compound  theory  remark  result
Ba0.5Sr0.5TiO3/SrHf0.25Sn0.75O3 on SrTiO3(001)  an ML model of a dielectric-dependent hybrid + spin-orbit coupling  this method failed a lab check  valence band offset (Ba0.5Sr0.5TiO3 relative to SrHf0.25Sn0.75O3) 1.05 eV
La0.5Bi0.5Al0.75Sc0.25O3/BiAl0.25Sc0.75O3 heterojunction on LSAT(001)  an ML model of a dielectric-dependent hybrid + spin-orbit coupling  this method failed a lab check  valence band offset (La0.5Bi0.5Al0.75Sc0.25O3 relative to BiAl0.25Sc0.75O3) -0.68 eV
β-Al0.5In0.25Ga1.25O3/β-(Al0.25Ga0.75)2O3 heterojunction on β-Lu2O3(−201)  an ML model of a dielectric-dependent hybrid + spin-orbit coupling  this method failed a lab check  valence band offset (β-Al0.5In0.25Ga1.25O3 relative to β-Al0.5Ga1.5O3) 0.09 eV
NaNbO3/PbSn0.25Ti0.75O3 heterojunction on AgTa0.25Sb0.75O3(001)  an ML model of a dielectric-dependent hybrid + spin-orbit coupling  this method failed a lab check  valence band offset (NaNbO3 relative to PbSn0.25Ti0.75O3) -1.10 eV
CaZrO3/CaHfO3 heterojunction on SrTi0.75Ge0.25O3(001)  an ML model of a dielectric-dependent hybrid + spin-orbit coupling  this method failed a lab check  valence band offset (CaZrO3 relative to CaHfO3) -0.05 eV
Ca0.5Pb0.5Zr0.25Hf0.75O3/LaAl0.25Sc0.75O3 heterojunction on Y0.5Bi0.5ScO3(001)  an ML model of a dielectric-dependent hybrid + spin-orbit coupling  this method failed a lab check  valence band offset (Ca0.5Pb0.5Zr0.25Hf0.75O3 relative to LaAl0.25Sc0.75O3) 1.04 eV
CaSn0.5Ge0.5O3/PbTi0.25Ge0.75O3 heterojunction on BiAlO3(001)  an ML model of a dielectric-dependent hybrid + spin-orbit coupling  this method failed a lab check  valence band offset (CaSn0.5Ge0.5O3 relative to PbTi0.25Ge0.75O3) -1.71 eV
β-Al0.75Ga1.25O3/β-AlGaO3 on β-Al1.25Ga0.75O3(001)  an ML model of a dielectric-dependent hybrid + spin-orbit coupling  this method failed a lab check  valence band offset (β-Al0.75Ga1.25O3 relative to β-AlGaO3) 0.05 eV
PbHf0.25Ge0.75O3/NaTa0.5Sb0.5O3 heterojunction on NdScO3(001)  an ML model of a dielectric-dependent hybrid + spin-orbit coupling  this method failed a lab check  valence band offset (PbHf0.25Ge0.75O3 relative to NaTa0.5Sb0.5O3) 1.16 eV
LaGa0.25Sc0.75O3/SrTiO3 heterojunction on LSAT(001)  an ML model of a dielectric-dependent hybrid + spin-orbit coupling  this method failed a lab check  valence band offset (LaGa0.25Sc0.75O3 relative to SrTiO3) -0.13 eV
β-Al0.75In0.5Ga0.75O3/β-(Al0.625Ga0.375)2O3 heterojunction on β-Al1.5Ga0.5O3(−201)  an ML model of a dielectric-dependent hybrid + spin-orbit coupling  this method failed a lab check  valence band offset (β-Al0.75In0.5Ga0.75O3 relative to β-Al1.25Ga0.75O3) 0.69 eV
β-AlIn0.5Ga0.5O3/β-AlGaO3 on β-AlGaO3(−201)  an ML model of a dielectric-dependent hybrid + spin-orbit coupling  this method failed a lab check  valence band offset (β-AlIn0.5Ga0.5O3 relative to β-AlGaO3) 0.53 eV